Rough figures, taken from calculations and perturbed at random

Task: estimate the approximate DFT-HSE06 result for an aluminum atom occupying a hafnium lattice site paired with a silicon atom occupying a hafnium lattice site in hafnium oxide in Pca2₁, no. 29 (remark: the host may rearrange around Al_Hf–Si_Hf(+2); the host may rearrange around Al_Hf(+1)).
Answer: E_b (> 0 is attractive) for (Al(Hf)-Si(Hf))•• formed from Al(Hf)• + Si(Hf)• 0.88 eV

Q: What does approximate DFT-HSE06 give for In on Zn's site next to a vacancy of Zn in wurtzite ZnO in P63mc?
A: The E_b (> 0 is attractive) for (In(Zn)-V(Zn))′ formed from In(Zn)• + V(Zn)′′ is 1.18 eV.